This document contains no calculations or measurements, only machine-learned estimates of what each named method would give. Some random noise has been added.

Density functional theory with ML-r²SCAN puts the segregation energy (final minus initial energy as the dopant leaves the semiconductor interior for the best interface site) for tungsten at an interstitial site located at the Ge(001)/a-Ga2O3 boundary (remark: an idealized interface; a learned potential made the glass) at -1.9 eV.
With exchange and correlation described by ML-r²SCAN, the segregation energy (best interface site versus semiconductor bulk, negative values favour pile-up) for an extra lithium atom between lattice sites at the boundary between SiGe(001) and a film of Tm (remark: an idealized interface) is about -0.58 eV.
Entry for substitutional beryllium sitting between the Nb film and the Ge(001) surface (remark: an idealized interface): ML-r²SCAN best-site segregation energy (interface minus semiconductor interior) = about -0.8 eV.
The segregation energy (dopant energy at the best interface site minus that inside the semiconductor) obtained with ML-r²SCAN for a single gallium atom replacing Si located at the Si(110)/TaC boundary (remark: an idealized interface) is -0.5 eV.
In the ML-r²SCAN description of the molybdenum interstitial in the interfacial region of AuSn (relaxed from COD 1510301)/Si(001) (remark: an idealized interface), the bulk-to-interface transfer energy (dopant energy at the best interface site minus that in the semiconductor) is about -2.0 eV.
The interface segregation energy obtained with ML-r²SCAN for substitutional sulfur on the Si site at the interface of TiCu2Al (relaxed from COD 1541231) on Si(110) (remark: an idealized interface) is -3.60 eV.
Based on ML-r²SCAN, the bulk-to-interface transfer energy (dopant energy at the best interface site minus that in the semiconductor) for Ta5B6 on Si(110) with gallium at a site normally held by Si at the interface (remark: an idealized interface) is estimated at -0.8 eV.
As for the Na_i defect at the interface of Si3Ge(001) with an overlayer of a-Ga2O3 (remark: an idealized interface; a learned potential made the glass), the segregation energy (final minus initial energy as the dopant leaves the semiconductor interior for the best interface site) with ML-r²SCAN comes out at -3.6 eV.
The ML-r²SCAN number for the segregation energy (minimum dopant energy over interface sites minus its energy within the semiconductor) of an interstitial zirconium atom at the buried interface of VSi2-covered SiGe(001) (remark: an idealized interface) is -3.48 eV.
The table lists the ML-r²SCAN bulk-to-interface segregation energy for the Ta_i defect sitting between the Y3Si5 film and the Ge(001) surface (remark: an idealized interface) as -3.1 eV.
Density functional theory with ML-r²SCAN puts the segregation energy (negative when the best interface site is more stable than a site inside the semiconductor) for arsenic on the Si sublattice at the plane of contact between Mg (hcp) and Si(001) (remark: an idealized interface) at -0.6 eV.
ML-r²SCAN solute segregation energy (energy with the dopant at its preferred interface site less that with it in the semiconductor) for the nitrogen-on-Si substitution at the interface that SiGe(001) forms with ZrMo2 (relaxed from COD 1522745) (remark: an idealized interface): -3.0 eV.
With ML-r²SCAN, the interfacial segregation energy (energy at the preferred interface site, taking the semiconductor interior as zero) for the VNi3/Si(110) heterointerface hosting boron occupying one Si site (remark: an idealized interface) is about -0.6 eV.
Next is the fluorine interstitial at the junction of RhGa and Si(111) (remark: an idealized interface), where ML-r²SCAN puts the dopant segregation energy (positive if the dopant prefers the semiconductor interior to every interface site) at about -1.04 eV.
The ML-r²SCAN result for the segregation energy per dopant atom of an interstitial nickel atom placed at the ScB2-on-Si(001) interface (remark: an idealized interface) is -1.86 eV.
With the ML-r²SCAN functional, the interface segregation energy for an interstitial hydrogen atom at the interface of Cu (fcc) on Ge(110) (remark: an idealized interface) works out to about -0.97 eV.
For a system consisting of the sulfur interstitial located at the Si(110)/Ir boundary (remark: an idealized interface), the ML-r²SCAN bulk-to-interface segregation energy is 0.02 eV.
